These calculated values have been blurred a little, so none is exact.

What does approximate r²SCAN give for the 3D migration barrier of vacancy-mediated chlorine diffusion on the oxygen sublattice in ZrSiO4 (No. 141, zircon-type, q=+1) (remark: At the highest saddle the closed shell isn't the lowest electronic state)? 4.2 eV.
For reference, the approximate HSE migration barrier in the (0 0 1) plane for platinum interstitial migration in MoS2 (No. 194, bulk 2H, q=0) (remark: r2SCAN's barrier changed by -0.10 eV from the smaller supercell to the larger, so it may not be converged in the cell's size) is 1.20 eV.
The table lists the approximate HSE migration barrier in the (1 0 0) plane for zinc interstitial migration in ZrO2 (No. 14, monoclinic, q=+2) as 2.0 eV.
Approximate HSE predicts the migration barrier in the (0 0 1) plane for manganese interstitial migration in AlN (No. 186, wurtzite, q=+2, unpaired electrons: 5) to be about 0.88 eV.
For vacancy-mediated calcium diffusion on the lanthanum sublattice in La2O3 (No. 164, hexagonal, q=-4) (remark: The guest and the vacancy have formal charges of one sign, so they may repel, and be kept together only by the definition), the approximate HSE migration barrier in the (0 0 1) plane is 1.49 eV.
